Calculated results with some random noise added

{"formula": "diamond cubic Si", "sg": "Fd-3m", "case": "In on Si's site next to interstitial Na", "xc": "approximate HSE06", "complex binding energy for In_Si⁻ + Na_i⁺ → (In_Si–Na_i)⁰ (energy cost of separating the pair) [eV]": 0.76}
{"formula": "monoclinic hafnium dioxide", "sg": "P2_1/c", "case": "complex of O-site C and Hf-site Sr (C_O–Sr_Hf)", "xc": "approximate HSE06", "complex binding energy for C_O⁰ + Sr_Hf²⁻ → (C_O–Sr_Hf)²⁻ (energy cost of separating the pair) [eV]": 0.73}
{"formula": "4H-silicon carbide", "case": "complex of C-site Cl and an interstitial N atom (Cl_C–N_i)", "xc": "approximate HSE06", "remark": "N_i can rearrange into a lower defect", "complex binding energy for Cl_C⁰ + N_i⁻ → (Cl_C–N_i)⁻ (energy cost of separating the pair) [eV]": 2.37}
{"formula": "w-aluminum nitride", "case": "complex of N-site O and a vacant N site (O_N–Va_N)", "xc": "approximate HSE06", "complex binding energy for O_N⁺ + Va_N⁻ → (O_N–Va_N)⁰ (energy cost of separating the pair) [eV]": 1.46}